Estimates, from a fitted model

# ML-estimated E_g [eV]; ML-estimated Debye temperature θ_D [kelvin]
Zn2AsIr3S8 1.35, 300
Ag7As0.02P0.98Se6 1.11, 147
Bi(AlO2)3 3.76, 483
Al0.92Ba0.08VO4 3.03, 545
CdSnIn2Se6 1.62, 176
Na2Hg1.8Cd1.2Ge2S8 2.67, 197
yttrium(III) telluride 1.15, 207
NaAs3F10 5.85, 224
Ca2MgGe0.1Si1.9O7 6.84, 532
Pd2Ag3Ga15S26 2.13, 276
AgLa2CsSe4 2.02, 187
K0.48Rb0.32Fe1.6Se2 0.71, 177
In0.8Ni0.2TaO4 4.18, 439
EuNbPb2O6 2.83, 293
Be3Ag2Cl8 5.18, 171
Al0.84Ga0.16As 2.23, 376
Ga1.96Al0.04O3 5.00, 562
Pd0.25S0.75 1.39, 237
Nd0.98Pr0.02ClO 4.62, 321
Mg0.6Sn0.4O 2.71, 407
EuSb2O4 1.93, 230
AgGaSeO 1.90, 213
Cu0.97Ag0.03Zn2GaTe4 1.47, 227
FePS0.15O2.85 2.98, 472